Estimates for ideal, clean interfaces

## body-centered cubic Ra(110)/tetragonal TaO2(110)
ML-predicted r2SCAN+rVV10 results
interface separation energy: 1.3 J/m²

## P4/nmm InBi(102) on R-3m KTbS2(10-14)
ML-predicted r2SCAN+rVV10 results
remark: this method failed a lab check: work of separation
interface separation energy: 0.45 J/m²

## orthorhombic PtGe(101)/hexagonal YSi2(10-11)
ML-predicted r2SCAN+rVV10 results
interface separation energy: 2.16 J/m²

## cubic HoTl(110)/cubic Cu3VS4(100)
ML-predicted r2SCAN+rVV10 results
remark: this method failed a lab check: work of separation
interface separation energy: 1.78 J/m²

## hcp Er(10-11)/orthorhombic FeAl6(100)
ML-predicted r2SCAN+rVV10 results
interface separation energy: 2.9 J/m²

## Cmcm ZrGe2(021) on Fm-3m Yb(100)
ML-predicted r2SCAN+rVV10 results
interface separation energy: 2.28 J/m²

## orthorhombic NiGe(101)/trigonal CaMg2Sb2(0001)
ML-predicted r2SCAN+rVV10 results
remark: this method failed a lab check: work of separation
interface separation energy: 1.53 J/m²

## hexagonal LiO(10-10)/orthorhombic Ca2Si(001)
ML-predicted r2SCAN+rVV10 results
interface separation energy: 1.01 J/m²